Task: estimate the ML-HSE06 result for Mg4Y3S8 (C2/m).
Answer: estimated electronic band gap 0.00 eV

Task: estimate the ML model of an optimally tuned hybrid with spin-orbit coupling result for Y7GdC4I4Cl4 (Ama2).
Answer: estimated electronic band gap 1.24 eV

Q: What does ML-HSE06 give for WB3As5 (P63mc)?
A: The estimated electronic band gap is 0.76 eV.

Task: estimate the ML-HSE06 result for C6H13HgNO2Se (P21).
Answer: estimated electronic band gap 4.37 eV

Q: What does ML-HSE06 give for Bi2UNa3S6 (C2/m)?
A: The estimated electronic band gap is 1.96 eV.

Q: What does ML-HSE06 give for Ge12O33P (C2)?
A: The estimated electronic band gap is 2.50 eV.

Q: What does ML-HSE06 give for Hf2USr3Te6 (C2/m)?
A: The estimated electronic band gap is 0.00 eV.

Task: estimate the ML-HSE06 result for Fe3TeS6 (Ia-3).
Answer: estimated electronic band gap 0.00 eV

Task: estimate the ML-HSE06 result for Mn6SrO12 (C2/m).
Answer: estimated electronic band gap 1.48 eV

Task: estimate the ML-HSE06 result for Cd24GaNb7O48 (P-3m1).
Answer: estimated electronic band gap 1.56 eV

Q: What does ML-HSE06 give for Mn4LuKS6 (R-3m)?
A: The estimated electronic band gap is 2.84 eV.

Task: estimate the ML-GW (G0W0 from r2SCAN) result for Pd2Tl11Cs6C6Cl3O6 (P-1).
Answer: estimated electronic band gap 2.01 eV

Task: estimate the ML-HSE06 result for InSCl (R3m).
Answer: estimated electronic band gap 3.24 eV

Task: estimate the ML-HSE06 result for Pb3SrSe4 (I4/mmm).
Answer: estimated electronic band gap 1.07 eV

Q: What does ML-HSE06 give for AlSr2Ba2SbO17 (Pmmm)?
A: The estimated electronic band gap is 3.97 eV.

Task: estimate the ML-GW (G0W0 from r2SCAN) result for Ga32BiAs8P23 (P-42m).
Answer: estimated electronic band gap 1.74 eV